Neural-network predictions for real and hypothetical materials (not simulated directly).

We ran ML-DFT-r2SCAN on barium zinc diphosphate (010) (P1̄) and found that its E_vac − E_VBM is 7.08 eV. We ran ML-DFT-r2SCAN on BTaO₄ (011̄2) (R3̄m) and found that its E_vac − E_VBM is 8.03 eV.